These notes report only estimates from a machine-learned model of what the named methods would give, not calculations or measurements. Some random noise has been added.

Method: ML-DFT (r2SCAN); property: relaxed work of separation (impurity left on the energetically preferred surface); structure: the interface between Mo (110) and A-type sesquioxide-type La2O3 (0001) containing N at 1/4 monolayer coverage (remark: not checked against measurements); value: about 1.2 J/m^2.
ML-DFT (r2SCAN) film-substrate work of separation (including relaxation, with the impurity remaining on the surface where it is more stable) for a film of Ir (111) on B-terminated aluminium diboride-type VB2 (0001) with a sheet density of 3.7e14 P atoms per cm² at the interface (remark: not checked against measurements): about 1.6 J/m^2.
With exchange and correlation described by ML-r2SCAN+rVV10, the relaxed film-substrate work of separation for RuAl (110)/α-MoB-type WB (112) with 3/4 ML of H between film and substrate (remark: this method has passed no lab check, and failed one on pairs that react) is 2.30 J/m^2.
If ML-DFT (r2SCAN) is used for the W (110)-on-TaN (10-10) (tungsten carbide type) interface carrying H at 0.25 monolayer coverage (remark: not checked against measurements), the resulting film-substrate work of separation (including relaxation, with the impurity remaining on the surface where it is more stable) is 2.03 J/m^2.
The ML-DFT (r2SCAN) number for the segregation energy (energy change on moving the dopant from inside the semiconductor to its most stable interface site) of an interstitial O atom where BaSi6 (relaxed from COD 8103027) meets Si (100) (remark: an idealized interface) is -1.9 eV.
Within ML-hybrid DFT (HSE06), the pair binding energy (> 0 is attractive) for neutral defects for Fe in an interstitial position adjacent to Ta in an interstitial position in diamond-cubic Ge (No. 227) comes to 1.66 eV.
In the case of Ga substituting for Si at the plane of contact between ScNi (relaxed from COD 1523178) and Si (100) (remark: an idealized interface), the best-site segregation energy from ML-DFT (r2SCAN) is about -1.0 eV.
We consider a pair made of Na at an interstitial site and a Re-for-Ga substitution in zincblende gallium monoarsenide (F4̄3m, No. 216), for which the ML-hybrid DFT (HSE06) association energy (neutral pair from neutral constituents, positive means attraction) is 0.6 eV.
Question: For the N-on-Si substitution at the SiGe (110) face beneath a layer of TiSi2 (remark: an idealized interface), what is the segregation energy in ML-DFT (r2SCAN)? Answer: -3.7 eV.
Turning to Mo on Si's site next to Ru on Si's site in diamond cubic Si (Fd-3m), the ML-hybrid DFT (HSE06) pair binding energy for neutral defects (isolated defects minus complex) amounts to 1.2 eV.
ML-DFT (r2SCAN) | B at a site normally held by Si at the interface of PdGe on Si (111) (remark: an idealized interface) | bulk-to-interface segregation energy | -0.6 eV
For the best-site segregation energy of one Ta atom in an interstitial position at the Si (111) face beneath a layer of PdGe (remark: an idealized interface), ML-DFT (r2SCAN) yields -1.92 eV.
